Estimated by a model fitted to DFT

| Formula | Theory | Remark | W_sep [J/m2] |
|---|---|---|---|
| Cmcm SnSe(010) on I4/mcm Ba3TiS5(001) | ML-estimated r2SCAN+rVV10 | - | 0.59 |
| P63mc GaN(10-10) on Pnma Sr2Ge(001) | ML-estimated r2SCAN+rVV10 | - | 1.43 |
| stannite Cu2CdSnTe4(101) deposited on cubic ZnS(110) | ML-estimated r2SCAN+rVV10 | - | 0.42 |
| CsCl-type TbZn(110) deposited on δ-Ni2Si(100) | ML-estimated r2SCAN+rVV10 | - | 3.46 |
| cubic CsPbCl3(110) deposited on orthorhombic CaH2(011) | ML-estimated r2SCAN+rVV10 | - | 0.67 |
| cubic NbN(100) deposited on B2 VTc(111) | ML-estimated r2SCAN+rVV10 | - | 3.13 |
| cubic SrZrO3(110) deposited on cubic BeSe(110) | ML-estimated r2SCAN+rVV10 | - | 1.14 |
| cubic SnTe(100) deposited on defect chalcopyrite ZnIn2Te4(001) | ML-estimated r2SCAN+rVV10 | - | 0.63 |
| Tl(0001) on V-ended V3Si(111) (A15 structure) | ML-estimated r2SCAN+rVV10 | this method has passed no lab check, and failed one on pairs that react | 2.2 |
| C15 YRh2(100) deposited on orthorhombic Pd7Se4(100) | ML-estimated r2SCAN+rVV10 | - | 3.71 |
| trigonal Ni2In3(0001) deposited on cubic Laves phase HfMo2(110) | ML-estimated r2SCAN+rVV10 | - | 3.38 |
| antiperovskite Sr3BiN(110) deposited on monoclinic Te2O5(001) | ML-estimated r2SCAN+rVV10 | - | 2.02 |
| A15 Nb3Au(110) deposited on bcc Na(110) | ML-estimated r2SCAN+rVV10 | - | 1.4 |
| P42/mnm IrO2(101) on P63/mmc Ti2AlC(0001) | ML-estimated r2SCAN+rVV10 | - | 6.59 |
| GaSe(0001) [P6_3/mmc] deposited on cubic GaN(111)A | ML-estimated r2SCAN+rVV10 | - | 0.19 |
| C2/c Ba2ZnO3(001) on Ibam SiSe2(110) | ML-estimated r2SCAN+rVV10 | - | 0.4 |
| monoclinic MoO2(010) deposited on trigonal HfS2(0001) | ML-estimated r2SCAN+rVV10 | this method failed a lab check: work of separation | 0.21 |
| hexagonal NbSe2(0001) deposited on cubic PbTe(100) | ML-estimated r2SCAN+rVV10 | this method failed a lab check: work of separation | 0.47 |
| rutile IrO2(100) deposited on orthorhombic SrSi6N8(100) | ML-estimated r2SCAN+rVV10 | this method failed a lab check: work of separation | 2.86 |
| delafossite PtCoO2(01-12) deposited on orthorhombic MgB7(010) | ML-estimated r2SCAN+rVV10 | this method failed a lab check: work of separation | 2.51 |
| hexagonal Sr(0001) deposited on cubic Laves phase HfMo2(110) | ML-estimated r2SCAN+rVV10 | - | 1.97 |
| orthorhombic FeAl3Si2(110) deposited on hcp Tl(0001) | ML-estimated r2SCAN+rVV10 | - | 1.13 |
| α-W(100) deposited on tetragonal W2B(211) | ML-estimated r2SCAN+rVV10 | - | 5.88 |
| cubic TaIr3(100) deposited on rhombohedral Sb(0001) | ML-estimated r2SCAN+rVV10 | - | 2.8 |
| AlB2-type ThNi2(0001) deposited on α-Al(110) | ML-estimated r2SCAN+rVV10 | - | 4.12 |
| orthorhombic Sr2PdO3(001) deposited on cubic ZrO2(110) | ML-estimated r2SCAN+rVV10 | - | 1.79 |
| CaCu5-type YCo5(10-10) deposited on hexagonal TiB2(10-11) | ML-estimated r2SCAN+rVV10 | - | 4.17 |
| cubic LuMg(110) deposited on C15 NdMg2(110) | ML-estimated r2SCAN+rVV10 | - | 1.99 |
| Cmce Ga(111) on P4/mmm TiAl(110) | ML-estimated r2SCAN+rVV10 | - | 2.52 |
| Ca(001) on a Mo-terminated Mo3Si(110) (A15 structure) substrate | ML-estimated r2SCAN+rVV10 | this method has passed no lab check, and failed one on pairs that react | 2.32 |
| P63/mmc Cd(0001) on P63/mmc Pt2Si3(0001) | ML-estimated r2SCAN+rVV10 | - | 1.68 |
| tetragonal Ti4O5(101) deposited on hexagonal Hf2S(10-10) | ML-estimated r2SCAN+rVV10 | - | 2.65 |